| Crystal | Symmetry | System | Theory | Remark | Result |
|---|---|---|---|---|---|
| C4H12N4O7Zn | P-1 | - | ML-r2SCAN+rVV10 | - | electron band mass 11.7 m_e |
| Nb5B3 (niobium boride) | P2/m, #10 | - | ML-PBEsol | - | B0 242 GPa |
| (01-12) AgCo3Mg6Na3Te6Zn2 surface | P3m1, #156 | - | ML-RPBE | - | RPBE-calculated hydrogen adsorption energy ΔE_H* -0.33 eV |
| BeCd2Cs3Dy3Te9 | Cmcm, #63 | - | ML-HSE06 | 4f levels left out | estimated VBM–CBM gap 1.95 eV |
| Ti10V6GaGe9 | P-4m2 | - | ML-r2SCAN | - | estimated VBM–CBM gap 0.00 eV |
| Ca2CoNbO6 (calcium cobalt niobium oxide) | P21/m, #11 | (10-1) surface plane | ML-r2SCAN | - | ionization potential 5.09 eV |
| RbTbZnTe3 | Cmcm | - | ML-r2SCAN+rVV10 | - | effective hole mass 0.43 m_e |
| ClFO2 | P212121, #19 | - | ML-r2SCAN | - | mean κ_lat at room temperature with no phonon–isotope scattering (r2SCAN phonon BTE) 1.12 W/m·K |
| Ce4Ge4I8Nd3Y | R3, #146 | - | ML-r2SCAN+rVV10 | 4f levels left out | estimated VBM–CBM gap 0.00 eV |
| La2IrCu intermetallic | P21/m, #11 | (001) surface plane | ML-r2SCAN | - | vacuum work function 2.29 eV |
| Zn0.0625Cd0.9375Te–In0.5Al0.5Sb heterointerface, coherently strained to (110)-oriented CdTe | - | - | ML-HSE06+SOC | this method failed a lab check | barrier height for electrons going from Zn0.0625Cd0.9375Te to In0.5Al0.5Sb -0.06 eV |
| Na(110) on Ga2O3(01−12) (corundum structure) | - | - | ML-r2SCAN+rVV10 | this method failed a lab check | ideal work of separation 1.34 J/m2 |